the Al (111)–single-layer Bi2Se3 interface was studied in ML-r2SCAN+rVV10, where its work of adhesion W_adh for rigid separation equals 0.49 J m⁻².
Within ML-r2SCAN+rVV10, fluorite-type PbF2 (110) with a Mg (0001) overlayer (remark: this method failed a lab check) is found to have a work of separation of 0.82 J m⁻².
Within ML-r2SCAN+rVV10, P63/mmc Cr2AlC(0001) on P-3m1 SnSe2(0001) (remark: this method failed a lab check) is found to have a work of separation of 3.17 J m⁻².
Within ML-r2SCAN meta-GGA, Na3CuC4Pd4 (R3c) (remark: without LO-TO splitting) is found to have a highest-frequency Γ mode without LO–TO splitting of 1335 cm^-1.
Within ML-r2SCAN+rVV10, Sr2SeI2 (R-3m) is found to have a formation energy from the elements of -2.12 eV/atom.
A (2 0 1) slab of AcBaBS4 (P21/m) was studied in ML-r2SCAN meta-GGA, where its specific surface energy equals 0.41 J m⁻².
Within ML-r2SCAN with HSE06's shift, amorphous CaO-B2O3-ZrO2 (molar ratio 90.9:7:2.1) (remark: a learned potential made the glass; this method failed a lab check) is found to have a predicted optical band gap Eg from the Tauc plot of 4.71 eV.
Within ML-r2SCAN meta-GGA, Zr3Cr deposited on a-HfO2, with 7 interfacial O atoms per nm² (remark: a learned potential made the glass; this method failed a lab check) is found to have a metal gate effective work function of 3.51 eV.